Learned estimates of DFT results for real and hypothetical materials (not calculations):

With ML-HSE06+SOC, we obtain for GaAsSb (Sb content 81.25%)/AlGaSb (Al content 25%), coherently strained to (001)-oriented GaSb (remark: this method failed a lab check) a hole barrier from the first layer into the second of 0.09 eV.
With ML-HSE06+SOC, we obtain for CdSeTe (Te content 93.75%)/ZnMgTe (Zn content 6.25%), coherently strained to (001)-oriented MgTe (remark: this method failed a lab check) a hole barrier from the first layer into the second of 0.65 eV.
Calculations on GaAs0.6875Sb0.3125/InP0.8125Sb0.1875 on In0.375Al0.625As(001) with ML-HSE06+SOC (remark: this method failed a lab check) yield a hole barrier from the first layer into the second of 0.20 eV.
With ML-HSE06+SOC, we obtain for AlGaSb (Al content 12.5%)/ZnCdSe (Zn content 62.5%), coherently strained to (001)-oriented GaSb (remark: this method failed a lab check) a hole barrier from the first layer into the second of 1.24 eV.